Machine-learning estimates, not calculations

When P6_422 TaSi2(10-10) on a R-3 TiNb3O6(10-11) substrate is calculated with surrogate r2SCAN+rVV10 (remark: this method failed a lab check: work of separation), the work of separation is 1.8 J/m².
When P-3m1 Zr5Te6(11-20) on Pm-3n Mo3Si(100) is calculated with surrogate r2SCAN+rVV10, the work of separation is 2.9 J/m².
We ran surrogate r2SCAN+rVV10 on P42/mnm IrO2(110) on F-43m TmNiSb(110) (remark: this method failed a lab check: work of separation) and found that its work of separation is 2.9 J/m².
When Cmcm YGe3(010) on a Pnma LaInO3(100) substrate is calculated with surrogate r2SCAN+rVV10 (remark: this method failed a lab check: work of separation), the work of separation is 2.3 J/m².
We ran surrogate r2SCAN+rVV10 on Fd-3m ScNi2(100) on Pnma TiB(001) and found that its work of separation is 4 J/m².
When P4/mmm Ba2Nb5O9(001) on a R32 Ni3Se2(10-11) substrate is calculated with surrogate r2SCAN+rVV10, the work of separation is 1.3 J/m².
We ran surrogate r2SCAN+rVV10 on Pnma Pt2Ge3(100) on a Fm-3m LaS(100) substrate and found that its work of separation is 2 J/m².
We ran surrogate r2SCAN+rVV10 on P-6m2 WN(0001) on R-3m SrUO4(01-12) (remark: this method failed a lab check: work of separation) and found that its work of separation is 2.5 J/m².
We ran surrogate r2SCAN+rVV10 on Pnma LaYO3(100) on a R3m GeTe(11-20) substrate and found that its work of separation is 1.1 J/m².
We ran surrogate r2SCAN+rVV10 on Pm-3m ScPt3(111) on a P6/mmm ThNi2(0001) substrate and found that its work of separation is 3.9 J/m².
We ran surrogate r2SCAN+rVV10 on R-3m Bi(01-12) on an I-4 Ti3Ge(110) substrate and found that its work of separation is 2 J/m².
We ran surrogate r2SCAN+rVV10 on P-3m1 Ni2In3(0001) on a Pnma Pt3Ge2(100) substrate and found that its work of separation is 2.8 J/m².
When Pn-3m Cu2O(111) on a R-3m B6P(01-12) substrate is calculated with surrogate r2SCAN+rVV10, the work of separation is 2.9 J/m².
We ran surrogate r2SCAN+rVV10 on P6_3mc KSnAs(10-10) on a Pm-3m KHgF3(100) substrate and found that its work of separation is 1.6 J/m².
When Pm-3m BaZrO3(110) on Im-3 IrAs3(110) is calculated with surrogate r2SCAN+rVV10, the work of separation is 1.2 J/m².
We ran surrogate r2SCAN+rVV10 on P4_2/mnm Ti2N(210) on a P4/mmm NbRu(111) substrate and found that its work of separation is 4.4 J/m².
We ran surrogate r2SCAN+rVV10 on P4/nmm LaOCl(001) on a Fm-3m GeTe(100) substrate and found that its work of separation is 0.5 J/m².
When Pm-3m NiAl(110) on P63/mmc WS2(0001) is calculated with surrogate r2SCAN+rVV10 (remark: this method failed a lab check: work of separation), the work of separation is 0.4 J/m².
When Pnma Ni2Ge(100) on Im-3m Cr(110) is calculated with surrogate r2SCAN+rVV10, the work of separation is 3.8 J/m².
We ran surrogate r2SCAN+rVV10 on I4/mcm TiSb2(101) on an I-42m Cu2CdSnS4(001) substrate (remark: this method failed a lab check: work of separation) and found that its work of separation is 0.8 J/m².
When Fddd RuGa2(111) on a P2_1/c Ba2TiO4(001) substrate is calculated with surrogate r2SCAN+rVV10, the work of separation is 1.1 J/m².
We ran surrogate r2SCAN+rVV10 on R3m BaTiO3(11-20) on a P6_3/mmc MgMoN2(10-12) substrate and found that its work of separation is 1.1 J/m².
We ran surrogate r2SCAN+rVV10 on P6/mmm YGa2(10-11) on an I4/mmm Gd2BiO2(101) substrate and found that its work of separation is 1.4 J/m².
We ran surrogate r2SCAN+rVV10 on P63/mmc Ti2AlN(0001) on R-3m Ba3As2O8(0001) (remark: this method failed a lab check: work of separation) and found that its work of separation is 0.6 J/m².
When Pm-3m TmMg(110) on a Fm-3m ThP(100) substrate is calculated with surrogate r2SCAN+rVV10, the work of separation is 1.8 J/m².
We ran surrogate r2SCAN+rVV10 on R-3m NaInSe2(01-12) on a R-3m RbSmO2(10-14) substrate and found that its work of separation is 0.5 J/m².
When P6_3/mmc V2AlC(0001) on a Pm-3m TmIn3(100) substrate is calculated with surrogate r2SCAN+rVV10, the work of separation is 3.5 J/m².
We ran surrogate r2SCAN+rVV10 on Fm-3m Ac(110) on a Pm-3m ScRh3(110) substrate and found that its work of separation is 3.8 J/m².
We ran surrogate r2SCAN+rVV10 on P21/m ZrTe3(001) on P-3m1 Nd2O2Se(01-11) (remark: this method failed a lab check: work of separation) and found that its work of separation is 0.5 J/m².
We ran surrogate r2SCAN+rVV10 on Zr(0001) on WSi2(101) (molybdenum disilicide structure) (remark: this method has passed no lab check, and failed one on pairs that react) and found that its work of separation is 4.2 J/m².
We ran surrogate r2SCAN+rVV10 on P6_3/mmc Tc(10-10) on a C2/m NbAs2(20-1) substrate and found that its work of separation is 3.6 J/m².
When Cc Cu2SiS3(010) on a Fm-3m Na2Te(110) substrate is calculated with surrogate r2SCAN+rVV10, the work of separation is 0.6 J/m².